Estimated by a model fitted to DFT

wurtzite beryllium monoxide [P6₃mc, #186], gallium at the oxygen position paired with molybdenum at the beryllium position
functional: ML-predicted HSE06
remark: shallow levels aren't counted
(+2/+1) CTL above the VBM: 2.33 eV

wurtzite GaN [P63mc], interstitial Be next to interstitial Na
functional: ML-estimated HSE06
complex binding energy ((Beᵢ-Naᵢ)⁺¹ from Beᵢ⁺² + Naᵢ⁺¹ + 2 e⁻, isolated defects minus complex): -0.13 eV

theta-aluminum(III) oxide, silver at the aluminum position paired with the hydrogen interstitial
functional: estimated HSE06
complex binding energy ((Ag(Al)-Hᵢ)⁻³ from Ag(Al)⁻² + Hᵢ⁻¹, isolated defects minus complex): -0.64 eV

diamond-cubic carbon [Fd-3m, #227], interstitial arsenic diffusion, singly positive
functional: ML-r2SCAN
migration barrier: 4.5 eV

bixbyite scandium sesquioxide [Ia-3, #206], interstitial vanadium diffusion, net charge 0
functional: estimated r2SCAN
migration barrier: 1.58 eV

rhombohedral perovskite lanthanum aluminium oxide, barium at the aluminum position paired with a missing aluminum atom
functional: ML-predicted HSE06
complex binding energy ((Ba(Al)-v(Al))⁻² from Ba(Al)⁺¹ + v(Al)⁻³, isolated defects minus complex): 1.85 eV

hexagonal La2O3 [P-3m1], Zn on La's site next to Zn on La's site
functional: ML-predicted HSE06
remark: shallow levels aren't counted
(0/−2) CTL above the VBM: 1.15 eV

HfSiO₄ (hafnium(IV) silicate) [I4₁/amd, #141], arsenic at the silicon position paired with tin at the silicon position
functional: ML-predicted HSE06
remark: shallow levels aren't counted
(+1/−1) CTL above the VBM: 4.5 eV

zinc blende indium monophosphide, lithium at the indium position paired with a missing indium atom
functional: ML-HSE06
remark: shallow levels aren't counted
(−3/−4) CTL below the CBM: 0.05 eV

NiSi2 [Fm-3m], Ga migration by the vacancy mechanism, fluorite-type, on Si's site, paired with a vacancy of Si
functional: surrogate r2SCAN
migration barrier: 1.7 eV

zinc-blende AlAs [F-43m], Fe on Al's site next to S on As's site
functional: ML-HSE06
complex binding energy ((Fe(Al)-S(As))⁰ from Fe(Al)⁻¹ + S(As)⁺¹, isolated defects minus complex): 0.85 eV

α-quartz SiO2 [P3221], Al on Si's site next to Li on Si's site
functional: estimated HSE06
complex binding energy ((Al(Si)-Li(Si))⁻² from Al(Si)⁻¹ + Li(Si)⁻¹, isolated defects minus complex): 0.04 eV

CuAu-I ordered InGaAs₂, silicon at the gallium position paired with titanium at the indium position, alloy in an ordered configuration
functional: ML-predicted HSE06
complex binding energy (neutral pair from neutral constituents, isolated defects minus complex): -0.29 eV

α-quartz germanium(IV) oxide [P3₁21, #152], arsenic at the oxygen position paired with hafnium at the germanium position
functional: ML-estimated HSE06
remark: shallow levels aren't counted
(+5/+4) CTL above the VBM: 0.47 eV

HfO2 [P21/c], Te migration by the interstitial mechanism, monoclinic, charge +2
functional: ML-predicted HSE06
migration barrier: 2.66 eV

zinc blende gallium monophosphide [F-43m, #216], interstitial cobalt diffusion, net charge 0
functional: ML-estimated r2SCAN
migration barrier: 0.42 eV

sinoite (disilicon dinitride oxide), chlorine at the oxygen position paired with a silicon self-interstitial
functional: ML-HSE06
complex binding energy ((Cl(O)-Siᵢ)⁻¹ from Cl(O)⁻¹ + Siᵢ⁰, isolated defects minus complex): 1.74 eV

h-BN [P63/mmc], La on B's site next to La on B's site
functional: estimated HSE06
remark: shallow levels aren't counted
(+1/0) CTL above the VBM: 1.86 eV

zinc-blende GaSb [F-43m], C on Ga's site next to Na on Ga's site
functional: estimated HSE06
complex binding energy (n-type limit, E_F = E_c, isolated defects minus complex): 0.67 eV

rutile tin(IV) oxide [P4₂/mnm, #136], germanium at the tin position paired with the fluorine interstitial
functional: ML-estimated HSE06
complex binding energy ((Ge(Sn)-Fᵢ)⁺¹ from Ge(Sn)⁰ + Fᵢ⁺¹, isolated defects minus complex): 0.34 eV

wurtzite aluminium nitride, arsenic at the nitrogen position paired with zirconium at the aluminum position
functional: surrogate HSE06
remark: shallow levels aren't counted
(0/−1) CTL above the VBM: 4.97 eV

m-zirconium(IV) oxide, tungsten at the zirconium position paired with the sodium interstitial
functional: surrogate HSE06
complex binding energy (neutral pair from neutral constituents, isolated defects minus complex): 0.79 eV

4H-carborundum, titanium at the silicon position paired with a carbon self-interstitial
functional: ML-predicted HSE06
remark: shallow levels aren't counted
(0/−1) CTL above the VBM: 2.22 eV

diamond-cubic germanium [Fd-3m, #227], aluminum on a lattice site paired with palladium on a lattice site
functional: ML-predicted HSE06
complex binding energy ((Al(Ge)-Pd(Ge))⁰ from Al(Ge)⁻¹ + Pd(Ge)⁺¹, isolated defects minus complex): 0.6 eV